crystal & space group & system & functional & remark & result \\
\hline
R-3m TlBiTe2(10-14) on P212121 Ag2SiO3(001) & - & - & ML-r2SCAN+rVV10 & this method failed a lab check & work of separation 1.18 J/m² \\
Sc2Se3 & P-1 & Sc on Se's site & ML-r2SCAN+rVV10 with HSE06 band edges & further charges may be stable & transition level ε(+/0) measured from the VBM 1.48 eV \\
Mg4O5Zn & #12 & Mn substituting for Mg & ML-DD-RSH-CAM & further charges may be stable & transition level ε(+/0) measured from the VBM 3.32 eV \\
HgS2Zn & #33 & Hg antisite on the Zn site, under the most favorable growth conditions for the defect & ML-r2SCAN+rVV10 with HSE06 band edges & further charges may be stable & energy of defect formation with the Fermi level at the gap centre 0.16 eV \\